Estimates from a network trained on simulations for real and hypothetical materials (not simulated directly).

## Sn₂Au₂Ba₈CsAs₅Te₂ (space group Cmmm, no. 65)
ML-r²SCAN+rVV10 results
heat of formation: -1.3 eV per atom

## bilayer FeI3
ML-r²SCAN+rVV10 results
remark: this method failed a lab check
separation energy per unit area: 0.21 J/m2

## gallium selenide monolayer supported on titanium diselenide
ML-r²SCAN+rVV10 results
ideal work of separation (unrelaxed): 0.2 J/m2

## Fm-3m TiC(100) on R-3m MgCN2(01-12)
ML-r²SCAN+rVV10 with HSE06 band edges results
remark: this method failed a lab check
φ_Bn: 2.9 eV

## MgTi4Zn3Te4O24 (space group Cc), O vacancy
ML-DD-RSH-CAM results
remark: further charges may be stable
(+1/0) charge transition level above the VBM: 3.4 eV

## rhodium(111)/anti-CdI2-structured tantalum hemicarbide (011̄2) interface
ML-r²SCAN+rVV10 results
remark: this method failed a lab check
interface separation energy: 4.8 J/m2

## Bi₂Mn₂MgCeO₉ (space group P2₁/c, no. 14)
ML-r²SCAN+U results
bulk modulus K: 142 GPa

## Cu-Sn compound Cu₆₃Sn (space group Fm3̄m, no. 225), Sn/Cu site exchange, charge: 0
ML-DFT-r2SCAN results
formation energy of a close antisite pair: 0.7 eV

## NaAcSe2 (space group R-3m)
ML-r²SCAN+rVV10 results
average LTC at 300 K excluding isotope scattering, from r2SCAN Boltzmann transport calculations: 2.2 W m-1 K-1

## CsGeS₃ (space group P1̄, no. 2), 300 K
ML-r²SCAN+rVV10 results
lattice thermal conductivity κ_pure of isotopically pure material: 0.9 W m-1 K-1

## La-Ba compound LaBa₈ (space group P3̄m1, no. 164), (011̄3) face
ML-DFT-r2SCAN results
work function: 2.4 eV

## Zr6C5N (space group C2/m), (10-1) surface
ML-r²SCAN+rVV10 results
work function: 3.6 eV

## lead (Pb) (space group I4₁/amd, no. 141)
ML-DFT-r2SCAN results
electron-phonon resistivity at 300 K: 24 μΩ cm

## ordered Cs₀.₅Li₀.₅LaO₂ (space group Cmcm, no. 63)
ML-evGW0 results
predicted band gap E_g: 5.5 eV

## GaP₇O₁₉ (space group P4/n, no. 85)
ML-HSE06 with spin-orbit coupling where it matters, over all directions results
electron band mass: 0.6 m₀

## W₃GeS₈ (space group P6̄m2, no. 187), neutral Ge vacancy (V_Ge), Ge-rich regime
ML-r²SCAN+rVV10 results
energy of formation: 2.6 eV

## La4CaGa2SiO12 (space group R-3)
ML-DFT-r2SCAN results
remark: without LO-TO splitting
top zone-centre optical mode: 747 1/cm

## amorphous aluminum silicon oxynitride (Al₀.₆₅Si₀.₃₅O₁.₀₇₇N₀.₃₉₈)
an ML model of a learned potential results
density: 2.8 g/cm^3

## Ti-Ga-Fe compound TiGa₁₆Fe₇ (space group Pmn2₁, no. 31)
ML-DFT-r2SCAN results
orientation-averaged linear expansion coefficient α(300 K): 14 ppm/K

## PbZr₆O₂F₂₂ (space group P6₃mc, no. 186)
ML-DFT-HSE06 results
predicted band gap E_g: 6.8 eV

## VCu4Zn2Ga (space group P4/mmm)
ML-DFT-r2SCAN results
heat of formation: -0.1 eV per atom

## strontium lanthanum ruthenium oxide (Sr₂LaRuO₆) (space group P2₁/c, no. 14)
ML-r²SCAN and HSE06 results
low-frequency dielectric constant: 24

## zirconium manganese gallium silicide (ZrMn₆GaSi₅) (space group P6̄m2, no. 187), (0001) face
ML-RPBE results
RPBE adsorption energy of CH₃: 0.4 eV

## Im-3m Fe(100) on P4/mmm BaNb7O9(001)
ML-r²SCAN+rVV10 results
remark: this method failed a lab check
work of separation per unit area: 2.5 J/m2